A fitted model's guesses (not calculations)

| Formula | Symmetry | Functional | Predicted band gap [eV] |
|---|---|---|---|
| Cd₄Al₆O₁₂S | I4̄3m | ML-HSE06 | 4.34 |
| KGdCuO₃ | C2/m | ML-GW (G₀W₀@r²SCAN) | 2.64 |